{"formula": "RaHg", "sg": "Cmcm", "case": "(041)-oriented surface", "xc": "an ML model of the study of adsorption in HSE06+D4 (starting from r2SCAN's structures)", "adsorption energy ΔE_F calculated with HSE06+D4 [eV]": -2.5}